magnesium monosulfide (I4cm), (100)-oriented surface by ML-r2SCAN+rVV10 → surface energy σ 0.62 J m⁻²
TaFeZn (F-43m), (210)-oriented surface by ML-r²SCAN → surface energy σ 2.27 J m⁻²
Ga31HfTe16S32 (P1), (010)-oriented surface by ML-r2SCAN+rVV10 → surface energy σ 0.53 J m⁻²
dipotassium trisulfide (Fdd2), (010)-oriented surface by ML-r2SCAN+rVV10 → surface energy σ 0.31 J m⁻²
Cs2CaYbP2 (P-4m2), (112) surface by ML-PBEsol → surface energy σ 0.35 J m⁻²
Sr2Tc3S8 (Cmmm), (001)-oriented surface by ML-r²SCAN → surface energy σ 0.54 J m⁻²
Ce8Sc7VO24 (P-1), (02-3)-oriented surface by ML-r²SCAN → surface energy σ 1.23 J m⁻²
CsRb2Au3Sb2 (R-3m), (10-11)-oriented surface by ML-r2SCAN+rVV10 → surface energy σ 0.40 J m⁻²